BaSc$_{2}$TeSe$_{2}$S (space group Cmcm, #63) was studied in ML-DFT-r2SCAN, where its effective hole mass equals 0.47 mₑ.

amorphous Y39Si39La22 oxide was studied in ML-DFT-HSE06 (remark: a learned potential made the glass), where its predicted E$_{g}$ (with band tails) equals 5.59 eV.